Sb₂₄H₂₆Cl₂S₄O₁₂ (P2/c)
functional: ML-HSE
estimated band gap: 1.62 eV

La₂ZrS₅ (Pnma)
functional: ML-HSE
estimated band gap: 1.93 eV

BaCoIrAs₂ (I4̄m2)
functional: ML-HSE
estimated band gap: 0.00 eV

Y₂BiScO₆ (R3̄)
functional: ML-HSE
estimated band gap: 4.26 eV

Ag₂Te₂O₅ (Ima2)
functional: ML-HSE
estimated band gap: 2.89 eV

UVO₄ (I4₁/a)
functional: ML-HSE
estimated band gap: 1.76 eV

Ca₂CuUS₅ (Cmc2₁)
functional: ML-GW (G0W0@HSE06)
estimated band gap: 1.41 eV

KHF₂ (potassium bifluoride) (I4/mcm)
functional: ML-DD-r2SCANH
estimated band gap: 11.26 eV

Ga₂V₂O₇ (C2/c)
functional: ML-HSE
estimated band gap: 2.28 eV

Li₃TeSe₃F (R3m)
functional: ML-HSE
estimated band gap: 2.00 eV

Cs₁₀Pu₃In₅Ru₂I₁₈Cl₁₂ (Pmm2)
functional: ML-HSE
estimated band gap: 1.45 eV

K3Rb3HgP6S20 (R-3m)
functional: ML-HSE
estimated band gap: 2.79 eV